# Neural-network predictions for real and hypothetical materials

1. La2Zn2Sn (space group Amm2): ML-DFT (r2SCAN) ε$_{2}$ at 1.5 eV excluding the intraband (Drude) term 22.8
2. tetragonal Cu$_{4}$Pd$_{5}$Si (space group P4/mmm, No. 123): ML-DFT (r2SCAN) ε$_{2}$ at 1.5 eV excluding the intraband (Drude) term 25.1
3. monoclinic Sr$_{3}$Zn$_{4}$Ga$_{2}$ (space group C2/m, No. 12): ML-DFT (r2SCAN) ε$_{2}$ at 1.5 eV excluding the intraband (Drude) term 21.0
4. monoclinic Tl$_{2}$Ag$_{3}$In$_{2}$ (space group C2/m, No. 12): ML-DFT (r2SCAN) ε$_{2}$ at 1.5 eV excluding the intraband (Drude) term 29.4